Compound & Space group & Method & Electrical resistivity at 300 K [μΩ·cm] \\
\hline
orthorhombic Sr2CaCd6 & #74 & ML-r2SCAN & 28.9 \\